Rough figures, taken from calculations and perturbed at random

bromellite (BeO), v_O-H_i / approximate DFT-HSE06 / binding energy (v_O⁰ + H_i⁻¹ -> (v_O-H_i)⁻¹, positive if bound) 0.67 eV
α-quartz GeO2, interstitial Ta diffusion, +2 charge state, unpaired electrons: 1 / approximate DFT-HSE06 (remark: In r2SCAN a form with the displaced host atom further from the guest, or the host further rearranged, lies up to 0.3 eV below the lowest compact form) / E_mig along [0 0 1] 0.68 eV
C-type Sc2O3, F_O-Zr_Sc / approximate DFT-HSE06 / (-1/-2) double acceptor level above the valence band 5.46 eV
monoclinic HfO2 (P21/c), Lu on Hf's site next to Si on Hf's site / approximate DFT-HSE06 (remark: some electrons of Lu_Hf–Si_Hf(-3) may be the host's own; some electrons of Si_Hf(-2) may be the host's own) / binding energy (n-type limit, EF = Ec, positive if bound) -0.17 eV
Te1 Zn1, interstitial Hf diffusion, +2 charge state / approximate DFT-r2SCAN / E_mig for 3D diffusion 0.76 eV
cubic Y2O3, Ca_Y-Ge_Y / approximate DFT-HSE06 (remark: some electrons of Ca_Y–Ge_Y(-3) may be the host's own; some electrons of Ge_Y(-2) may be the host's own) / binding energy (Ca_Y⁻¹ + Ge_Y⁻² -> (Ca_Y-Ge_Y)⁻³, positive if bound) -0.33 eV
tetragonal SnO, interstitial Cr diffusion, neutral, unpaired electrons: 2 / approximate DFT-r2SCAN (remark: At the lowest form or the saddle a carrier is only weakly bound, and spreads over much of the supercell; If the spin changes on the way, to 4 unpaired electrons, the barrier in r2SCAN in the smaller cell could be as low as 1.52 eV) / (0 0 1) in-plane migration barrier 1.9 eV
hexagonal BN, interstitial Ag diffusion, neutral, unpaired electrons: 1 / approximate DFT-HSE06 / (0 0 1) in-plane migration barrier 0.32 eV
Al2O3 (R-3c), Ca migration by the interstitial mechanism, corundum, charge +2 / approximate DFT-r2SCAN / E_mig for 3D diffusion 2.89 eV
CdTe (F-43m), Cr migration by the interstitial mechanism, zinc-blende, charge +1, unpaired electrons: 5 / approximate DFT-HSE06 (remark: The lowest form's or the saddle's largest moves, in the smaller cell and then in HSE06, add up to over 0.8 Å, so HSE06's value is less sure) / E_mig for 3D diffusion 0.62 eV
As1 Ga1, Be_Ga-v_As / approximate DFT-HSE06 (remark: v_As can rearrange into a lower defect) / binding energy (Be_Ga⁻¹ + v_As⁺³ -> (Be_Ga-v_As)⁺², positive if bound) 0.45 eV
cuprite Cu2O, Mg_Cu-H_i / approximate DFT-HSE06 (remark: the host may rearrange around Mg_Cu–H_i(0); the host may rearrange around Mg_Cu(-1); the host may rearrange around H_i(-1)) / binding energy (n-type limit, EF = Ec, positive if bound) 1.15 eV